{"compound": "MgGa2/AlN(0001) stack", "method": "ML-r²SCAN with HSE06 band edges", "remark": "this method failed a lab check", "electron injection barrier [eV]": 2.58}
{"compound": "melt-quenched amorphous Y20.9Si16.4O59.5N3.1", "method": "ML-DFT-r2SCAN", "remark": "a learned potential made the glass", "estimated band gap including tail states [eV]": 4.14}
{"compound": "Cu2ZnAlTe4", "space_group": "I-4", "method": "ML-HSE06+D3", "estimated band gap [eV]": 0.00}
{"compound": "defect chalcopyrite CoGa2S4", "system": "Co and Ga on each other's sites, charge: 0", "method": "ML-DFT-r2SCAN", "swap energy ΔE_swap for two nearby atoms [eV]": 0.70}
{"compound": "NaC6O2Br4", "space_group": "P21/c, No. 14", "method": "ML-DFT-HSE06", "estimated band gap [eV]": 1.39}
{"compound": "β-In0.5Ga1.5O3–β-Al0.75Ga1.25O3 heterointerface, (010) orientation, at the in-plane lattice constant of β-Al0.5Ga1.5O3", "method": "an ML model of a dielectric-dependent hybrid + spin-orbit coupling", "remark": "this method failed a lab check", "conduction band offset E_c(second layer) − E_c(first layer) [eV]": 1.35}
{"compound": "Li2PdGe", "space_group": "F-43m, No. 216", "method": "ML-r²SCAN+rVV10", "heat of formation [eV atom⁻¹]": -0.55}
{"compound": "CaBe4Ga2C2N8", "space_group": "P-1, No. 2", "method": "ML-DFT-r2SCAN", "electron effective mass m* [m0]": 0.78}
{"compound": "Ba16O15Te", "space_group": "Im-3m, No. 229", "method": "ML-DFT-r2SCAN", "electron effective mass m* [m0]": 0.58}
{"compound": "YAg7Al6O14", "space_group": "R-3, No. 148", "system": "at 300 K", "method": "ML-DFT-r2SCAN", "isotope-pure lattice thermal conductivity (LTC) [W m⁻¹ K⁻¹]": 10.3}
{"compound": "Y2Si2O7", "space_group": "C2/m, No. 12", "system": "Y diffusion via vacancies, ion charge: 3, path: the easiest", "method": "ML-HSE06 on a learned potential's paths", "E_mig [eV]": 1.43}
{"compound": "C14H30O22S2Zn", "space_group": "P-1, No. 2", "method": "ML-r²SCAN+rVV10", "bulk modulus K [GPa]": 24.3}